Estimates, from a fitted model

Each compound, then its ML-estimated bandgap [eV]
Cu₂GeTeS₂ 1.17
PbPrIO₂ 3.17
V₀.₀₂NiAs₁.₉₈O₄ 2.90
Cd₃Cs₂S₄ 3.18
SrLaAg₀.₉₅Au₀.₀₅Te₃ 1.57
Cu₂Ge₀.₂₄S₄Sn₀.₇₆Zn (No. 82) 1.60
Nb₃KS₈ 1.32
Cs₀.₀₅Tl₀.₉₅S 1.28
Rb₀.₃Cs₀.₇H 4.24
Eu1.83V12Bi3O32 1.45
As2Pt3S8 1.68
Pr0.39Al0.61N (P63mc) 3.27
Zn₀.₇Mn₀.₃O 2.98
GaSe₀.₄₆O₀.₅₄ 2.42
Sc₄AlAgS₈ 2.25
Cs₂Ag₀.₉₈B₀.₀₂BiBr₆ (No. 225) 2.14